Surrogate-model predictions

estimated HSE06 predicts that a vacancy of In next to interstitial vanadium (V, which isn't a vacancy) in InGaZnO4 in P2/m (an ordered alloy) (remark: shallow levels aren't counted) has a (0/−) acceptor level above the valence band of 2.48 eV. ML-predicted HSE06 predicts that the Al_Ga substitutional defect in the first coordination shell of Al at a site normally held by Ga in zinc-blende GaAs in F-43m has a Fermi-level-dependent binding energy at mid-gap of -0.04 eV. estimated HSE06 gives Sn occupying one B site and the Lu-on-B substitution on neighbouring sites in hexagonal BN (remark: shallow levels aren't counted) a transition level for +2/+1 relative to the VBM of 0.41 eV. ML-HSE06 gives the Ga_Al-Na_Al pair in α-Al2O3 in R-3c a binding energy (positive if they attract) (Ga_Al(0) + Na_Al(-1) → Ga_Al–Na_Al(-1)) of 0.13 eV. estimated HSE06 predicts that a complex of a vacancy on the oxygen site and interstitial copper in polar orthorhombic HfO2 in Pca21 has a charge-conserving binding energy for v_O(0) + Cu_i(+1) → v_O–Cu_i(+1) of 1.46 eV. ML-estimated HSE06 predicts that the Na_Ca-Li_i pair in fluorite CaF2 has a binding energy (positive if they attract) (between neutral defects) of 8.69 eV. ML-predicted HSE06 predicts that the K_i defect immediately neighbouring a vacancy left by a missing O atom in HfZrO4 in Pc (an ordered alloy) has a binding energy of the +1 complex of 0.59 eV. ML-HSE06 gives vacancy-mediated iron diffusion in ZrO2 in P42/nmc (tetragonal, on Zr's site, paired with a vacancy of Zr, charge 0) a diffusion barrier of 3.38 eV. ML-HSE06 gives a Na atom occupying a La site next to Sr in place of one La atom in hexagonal La2O3 in P-3m1 a binding energy (positive if they attract) (Na_La(-2) + Sr_La(-1) → Na_La–Sr_La(-3)) of -0.16 eV. estimated HSE06 gives N on O's site next to a vacancy of N in sinoite (Si2N2O) a binding energy for N_O(0) + v_N(+1) → N_O–v_N(+1) of 0.4 eV. surrogate HSE06 predicts that interstitial F next to interstitial F in zinc-blende GaSb has a binding energy (positive if they attract) (F_i(-1) + F_i(-1) → F_i–F_i(-2)) of -0.05 eV. ML-HSE06 gives Ti at a site normally held by Mo next to Si substituting for Mo in molybdenite (MoS2) in P63/mmc a E_B (neutral) of 0.22 eV.